Crystal & Theory & Remark & Result \\
\hline
β-(AlxGa1−x)2O3 (x = 0.625)–β-Ga2O3 heterointerface on β-Ga2O3(001) & an ML model of a dielectric-dependent hybrid with spin–orbit coupling & this method failed a lab check & hole barrier from β-Al1.25Ga0.75O3 into β-Ga2O3 -0.18 eV \\
Ba0.5Sr0.5Zr0.5Hf0.5O3–PbTiO3 heterointerface on LaInO3(001) & an ML model of a dielectric-dependent hybrid with spin–orbit coupling & this method failed a lab check & hole barrier from Ba0.5Sr0.5Zr0.5Hf0.5O3 into PbTiO3 -1.45 eV \\
PbZrxTi1−xO3 (x = 0.25)–KNbO3 heterointerface on NdGaO3(001) & an ML model of a dielectric-dependent hybrid with spin–orbit coupling & this method failed a lab check & hole barrier from PbZr0.25Ti0.75O3 into KNbO3 1.16 eV \\
SrHfO3–SrSnO3 heterointerface on Ba0.5Pb0.5TiO3(001) & an ML model of a dielectric-dependent hybrid with spin–orbit coupling & this method failed a lab check & hole barrier from SrHfO3 into SrSnO3 0.27 eV \\
β-(AlxGa1−x)2O3 (x = 0.125)–β-AlxIn1−xGaO3 (x = 0.5) heterointerface on β-Ga2O3(010) & an ML model of a dielectric-dependent hybrid with spin–orbit coupling & this method failed a lab check & hole barrier from β-Al0.25Ga1.75O3 into β-Al0.5In0.5GaO3 -0.19 eV \\
K0.5Ag0.5Nb0.5Sb0.5O3–KTaO3 heterointerface on KTa0.5Sb0.5O3(001) & an ML model of a dielectric-dependent hybrid with spin–orbit coupling & this method failed a lab check & hole barrier from K0.5Ag0.5Nb0.5Sb0.5O3 into KTaO3 0.14 eV \\
Sr0.5Ca0.5HfO3/YGa0.75Lu0.25O3 on SrTiO3(001) & an ML model of a dielectric-dependent hybrid with spin–orbit coupling & this method failed a lab check & hole barrier from Sr0.5Ca0.5HfO3 into YGa0.75Lu0.25O3 -0.47 eV \\
β-AlGaO3–β-(InxGa1−x)2O3 (x = 0.25) heterointerface on β-Al0.5In0.25Ga1.25O3(−201) & an ML model of a dielectric-dependent hybrid with spin–orbit coupling & this method failed a lab check & hole barrier from β-AlGaO3 into β-In0.5Ga1.5O3 -0.44 eV \\
BaZrO3–K0.5Ag0.5Ta0.75Sb0.25O3 heterointerface on PrScO3(001) & an ML model of a dielectric-dependent hybrid with spin–orbit coupling & this method failed a lab check & hole barrier from BaZrO3 into K0.5Ag0.5Ta0.75Sb0.25O3 -0.28 eV \\
β-Ga2O3–β-AlGaO3 heterointerface on β-Al1.5Ga0.5O3(010) & an ML model of a dielectric-dependent hybrid with spin–orbit coupling & this method failed a lab check & hole barrier from β-Ga2O3 into β-AlGaO3 0.03 eV \\
β-AlGaO3–β-AlxIn1−xGaO3 (x = 0.75) heterointerface on β-Al0.5Ga1.5O3(−201) & an ML model of a dielectric-dependent hybrid with spin–orbit coupling & this method failed a lab check & hole barrier from β-AlGaO3 into β-Al0.75In0.25GaO3 -0.28 eV \\
β-AlGaO3–β-Al0.75In0.5Ga0.75O3 heterointerface on β-Al1.25In0.5Ga0.25O3(001) & an ML model of a dielectric-dependent hybrid with spin–orbit coupling & this method failed a lab check & hole barrier from β-AlGaO3 into β-Al0.75In0.5Ga0.75O3 -0.19 eV \\
AgTaO3/K0.5Na0.5NbO3 on SrTiO3(001) & an ML model of a dielectric-dependent hybrid with spin–orbit coupling & this method failed a lab check & hole barrier from AgTaO3 into K0.5Na0.5NbO3 0.59 eV \\
LaScO3–BaSnO3 heterointerface on Sr0.5Pb0.5ZrO3(001) & an ML model of a dielectric-dependent hybrid with spin–orbit coupling & this method failed a lab check & hole barrier from LaScO3 into BaSnO3 0.51 eV \\
LaAl0.25Sc0.75O3/SrZr0.5Sn0.5O3 on NdGaO3(001) & an ML model of a dielectric-dependent hybrid with spin–orbit coupling & this method failed a lab check & hole barrier from LaAl0.25Sc0.75O3 into SrZr0.5Sn0.5O3 0.77 eV \\
KTa0.75Nb0.25O3/Ba0.5Ca0.5Sn0.75Ge0.25O3 on Y0.5Bi0.5ScO3(001) & an ML model of a dielectric-dependent hybrid with spin–orbit coupling & this method failed a lab check & hole barrier from KTa0.75Nb0.25O3 into Ba0.5Ca0.5Sn0.75Ge0.25O3 0.37 eV \\
β-Al0.25In0.25Ga1.5O3–β-(AlxGa1−x)2O3 (x = 0.375) heterointerface on β-AlIn0.5Ga0.5O3(001) & an ML model of a dielectric-dependent hybrid with spin–orbit coupling & this method failed a lab check & hole barrier from β-Al0.25In0.25Ga1.5O3 into β-Al0.75Ga1.25O3 0.04 eV \\
β-AlGaO3/β-Al1.5Ga0.5O3 on β-In2S3(010) & an ML model of a dielectric-dependent hybrid with spin–orbit coupling & this method failed a lab check & hole barrier from β-AlGaO3 into β-Al1.5Ga0.5O3 0.15 eV \\
LaAlxSc1−xO3 (x = 0.5)–CaTiO3 heterointerface on BaSn0.25Ti0.75O3(001) & an ML model of a dielectric-dependent hybrid with spin–orbit coupling & this method failed a lab check & hole barrier from LaAl0.5Sc0.5O3 into CaTiO3 -0.20 eV \\
NaTaO3–SrGeO3 heterointerface on K0.5Ag0.5TaO3(001) & an ML model of a dielectric-dependent hybrid with spin–orbit coupling & this method failed a lab check & hole barrier from NaTaO3 into SrGeO3 -0.39 eV \\
NaTaO3–KTaO3 heterointerface on LaAl0.75Sc0.25O3(001) & an ML model of a dielectric-dependent hybrid with spin–orbit coupling & this method failed a lab check & hole barrier from NaTaO3 into KTaO3 -0.13 eV \\
KxNa1−xNbO3 (x = 0.5)–NaSbO3 heterointerface on NdGaO3(001) & an ML model of a dielectric-dependent hybrid with spin–orbit coupling & this method failed a lab check & hole barrier from K0.5Na0.5NbO3 into NaSbO3 0.87 eV \\
NaNbO3–SrTiO3 heterointerface on GdScO3(001) & an ML model of a dielectric-dependent hybrid with spin–orbit coupling & this method failed a lab check & hole barrier from NaNbO3 into SrTiO3 -0.22 eV \\
PbZrO3–LaScO3 heterointerface on BaHf0.25Sn0.75O3(001) & an ML model of a dielectric-dependent hybrid with spin–orbit coupling & this method failed a lab check & hole barrier from PbZrO3 into LaScO3 0.77 eV \\
β-(AlxGa1−x)2O3 (x = 0.625)–β-(AlxGa1−x)2O3 (x = 0.75) heterointerface on β-Ga2O3(001) & an ML model of a dielectric-dependent hybrid with spin–orbit coupling & this method failed a lab check & hole barrier from β-Al1.25Ga0.75O3 into β-Al1.5Ga0.5O3 0.09 eV \\
BaxPb1−xSnO3 (x = 0.5)–BaSnxTi1−xO3 (x = 0.25) heterointerface on BaSnO3(001) & an ML model of a dielectric-dependent hybrid with spin–orbit coupling & this method failed a lab check & hole barrier from Ba0.5Pb0.5SnO3 into BaSn0.25Ti0.75O3 -0.08 eV \\
BiAlO3/Na0.5Ag0.5SbO3 on YAl0.5Sc0.5O3(001) & an ML model of a dielectric-dependent hybrid with spin–orbit coupling & this method failed a lab check & hole barrier from BiAlO3 into Na0.5Ag0.5SbO3 -0.04 eV \\
NaSbO3/Ba0.5Sr0.5Zr0.5Ge0.5O3 on SrTiO3(001) & an ML model of a dielectric-dependent hybrid with spin–orbit coupling & this method failed a lab check & hole barrier from NaSbO3 into Ba0.5Sr0.5Zr0.5Ge0.5O3 -0.56 eV \\
β-In0.25Ga1.75O3/β-AlIn0.25Ga0.75O3 on β-Ga2O3(−201) & an ML model of a dielectric-dependent hybrid with spin–orbit coupling & this method failed a lab check & hole barrier from β-In0.25Ga1.75O3 into β-AlIn0.25Ga0.75O3 0.20 eV \\
BiAlxLu1−xO3 (x = 0.75)–LaAlxIn1−xO3 (x = 0.5) heterointerface on SrTiO3(001) & an ML model of a dielectric-dependent hybrid with spin–orbit coupling & this method failed a lab check & hole barrier from BiAl0.75Lu0.25O3 into LaAl0.5In0.5O3 0.75 eV \\
BaxPb1−xZrO3 (x = 0.5)–SrxPb1−xHfO3 (x = 0.5) heterointerface on KTaO3(001) & an ML model of a dielectric-dependent hybrid with spin–orbit coupling & this method failed a lab check & hole barrier from Ba0.5Pb0.5ZrO3 into Sr0.5Pb0.5HfO3 -0.03 eV \\
LaAlxY1−xO3 (x = 0.75)–NaNbO3 heterointerface on Ca0.5Pb0.5HfO3(001) & an ML model of a dielectric-dependent hybrid with spin–orbit coupling & this method failed a lab check & hole barrier from LaAl0.75Y0.25O3 into NaNbO3 -0.19 eV \\